Machine-learning estimates, not calculations

monoclinic HfO2 [P21/c], K_i-N_i complex | estimated HSE06 (remark: shallow levels aren't counted) | position of the +3/+2 level above the VBM 1.79 eV
α-quartz SiO2, interstitial O with B substituting for Si as its nearest neighbour | ML-predicted HSE06 (remark: shallow levels aren't counted) | ε(+1/0) above the valence band maximum 1.23 eV
bixbyite In2O3, Ti atom occupying an In site next to a Mn atom at an interstitial site | surrogate HSE06 (remark: shallow levels aren't counted) | +4/+3 level relative to the VBM 1.07 eV
zinc-blende GaAs, first-neighbour pair formed by a single O atom replacing As and substitutional Ca on the Ga site | estimated HSE06 (remark: shallow levels aren't counted) | location of ε(0/-2) above the valence band edge 1.26 eV